Learned estimates of DFT results (not calculations).

Hf2Ag3 [P4/nmm] by ML-r2SCAN meta-GGA (remark: probably metallic, and in good metals electrons carry most of the heat) => minimum lattice thermal conductivity 0.648 W/(m K)
MnZn6In3Sn6 [No. 8] by ML-r2SCAN meta-GGA => states at Fermi level 0.348 per eV per atom
IrP2 [No. 14] by ML-r2SCAN meta-GGA => strongest infrared line 352 cm-1
Hf4NiGe [No. 97] by ML-r2SCAN meta-GGA => Poisson ratio 0.373